Rough figures, taken from calculations and perturbed at random

At the approximate HSE level, Mg at the Zr position neighboring Mg at the Zr position in monoclinic ZrO₂ in P2₁/c, no. 14 (remark: the host may rearrange around Mg_Zr–Mg_Zr(0); the host may rearrange around Mg_Zr–Mg_Zr(-1)) shows an Ec − ε(0/-) of 3.78 eV.